Surrogate-model predictions

ML-estimated HSE06 run on diamond cubic Si (space group Fd-3m), Pt on Si's site next to interstitial Cr (remark: shallow levels aren't counted) finished: E_C − ε(+1/0) = 0.78 eV
surrogate HSE06 run on 4H-SiC (space group P63mc), F_C substitutional defect directly beside B substituting for Si (remark: shallow levels aren't counted) finished: location of ε(+2/+1) above the valence band edge = 1.81 eV
estimated HSE06 run on β-Ga2O3, Hf_Ga-Ta_Ga pair finished: charge-conserving binding energy for Hf_Ga(+1) + Ta_Ga(+2) → Hf_Ga–Ta_Ga(+3) = -0.62 eV
surrogate HSE06 run on monoclinic ZrO2, nearest-neighbour pair of an interstitial Zr atom and F occupying one O site finished: binding energy of the complex formed via F_O(+1) + Zr_i(+3) → F_O–Zr_i(+4) = -0.54 eV
surrogate HSE06 run on diamond, interstitial Na atom directly beside the S_C substitutional defect finished: energy gain upon S_C(-1) + Na_i(+1) → S_C–Na_i(0) = 2.54 eV
surrogate HSE06 run on wurtzite ZnO, single Y atom replacing Zn and Si at a site normally held by Zn side by side finished: binding energy of the complex formed via Si_Zn(+2) + Y_Zn(+1) → Si_Zn–Y_Zn(+3) = -0.87 eV
surrogate HSE06 run on m-HfO2, Na_Hf-W_Hf pair finished: fixed-charge binding energy for Na_Hf(0) + W_Hf(+2) → Na_Hf–W_Hf(+2) = 0.31 eV
surrogate HSE06 run on α-quartz GeO2 (space group P3121), substitutional Be on the Ge sublattice next to P at an O site finished: binding energy of the neutral pair = 4.02 eV
surrogate HSE06 run on rock-salt MgO, Y in place of one Mg atom next to interstitial K finished: binding energy (positive if they attract) (Y_Mg(+1) + K_i(+1) → Y_Mg–K_i(+2)) = -0.44 eV
ML-estimated HSE06 run on Ge-I, Cl at a site normally held by Ge paired with one Fe atom in an interstitial position at nearest-neighbour distance (remark: shallow levels aren't counted) finished: thermodynamic +2/+1 level above the valence band = 0.15 eV
ML-estimated HSE06 run on theta-Al2O3, Ca_Al-Ge_Al pair finished: binding energy of the complex formed via Ca_Al(0) + Ge_Al(+1) → Ca_Al–Ge_Al(+1) = 0.21 eV
ML-predicted HSE06 run on BN (space group F-43m), complex of Ca substituting for B and a F_N substitution (remark: shallow levels aren't counted) finished: location of ε(0/-1) above the valence band edge = 4.51 eV
estimated HSE06 run on sinoite (Si2N2O), Be on Si's site next to interstitial H finished: association energy for Be_Si(0) + H_i(+1) → Be_Si–H_i(+1) = 1.12 eV
ML-predicted HSE06 run on ZB GaAs, As vacancy paired with the Ba_Ga substitutional defect at nearest-neighbour distance finished: charge-neutral pair binding energy = 2.48 eV
estimated HSE06 run on Hf0.5Zr0.5O2 in hafnia's polar orthorhombic form, with Hf and Zr in alternate (001) planes, nearest-neighbor pair of silicon on the zirconium site and barium substituting for zirconium finished: binding energy of the neutral pair = 1.71 eV
estimated r2SCAN run on InP (space group F-43m), Cl_P–V_P pair carrying total charge +3, zinc-blende finished: rate-limiting migration barrier = 2.23 eV
estimated HSE06 run on β-Si3N4, potassium interstitial beside a missing nitrogen atom (remark: shallow levels aren't counted) finished: distance of the -1/-2 level below the conduction band = 0.9 eV
surrogate HSE06 run on wurtzite AlN, complex of Fe in place of one Al atom and a vacant N site finished: binding energy (positive if they attract) (Fe_Al(-1) + v_N(0) → Fe_Al–v_N(-1)) = 1.79 eV
ML-HSE06 run on GaN (space group P63mc), migration of interstitial Ba, wurtzite, charge +2 finished: migration barrier = 1.14 eV
ML-estimated HSE06 run on bixbyite In2O3 (space group Ia-3), Sn substituting for In in the first coordination shell of one Mn atom in an interstitial position finished: charge-neutral pair binding energy = -0.01 eV
ML-estimated HSE06 run on tetragonal SrTiO3 (space group I4/mcm), Ti vacancy next to one Fe atom in place of a host Ti atom finished: binding energy evaluated at the conduction band's bottom = -0.49 eV
ML-HSE06 run on alpha-quartz SiO2 (space group P3221), Y at a site normally held by Si next to Te on the O sublattice finished: binding energy at E_F = mid-gap = 0.97 eV